Estimates, from a fitted model

For each compound: ML-estimated thermal conductivity [W/(m K)]; ML-estimated hardness H [GPa]; ML-estimated Debye temperature [K]; ML-estimated bulk modulus [GPa]
KGaIr4Se8 | 1.9 3.8 199 66
VTiO | 11 9 561 195
Si₁.₇₄Sn₁.₂₆CoSb₄ | 2.4 3.7 260 65
Sr₂MnS₃ | 2.3 2.7 306 56
Pb₀.₂Sn₀.₈S | 0.63 0.75 213 36.5
Ge₀.₀₈Ir₀.₉₂O₂ | 62 17 431 298
Sm₂Zr₄S₂O₉ | 2.9 8 437 144
RhAsS | 14 12 430 157
Co0.92Ta0.08PSe | 9 11 469 134
NaY₂I₇ | 0.55 0.74 119 12.5
Cd₀.₉₃Be₀.₀₇Te | 2.3 0.9 163 43.1
AgLuTe₂ | 1.0 1.4 171 45.4
CrSnTe₃ | 1.2 1.8 181 33.2
FeVTe3 | 1.8 1.9 181 36.0
Be₃P | 25 11 973 98
MgGeAs2 | 8 5.5 296 63